# A fitted model's guesses for real and hypothetical materials

- amorphous ZrO₂ covered by crystalline TiW: ML-r2SCAN (remark: a learned potential made the glass) unrelaxed work of separation 4.1 J/m²
- monoclinic C₁₀H₂N₄O₈Sn₃ (space group No. 15): ML-HSE06 estimated band gap 3.0 eV
- Rb2S5 (space group P212121): ML-HSE06 electronic permittivity 3.7
- orthorhombic GaLaMnPt₂SrTl (space group No. 47): ML-r2SCAN energy of formation -0.8 eV per atom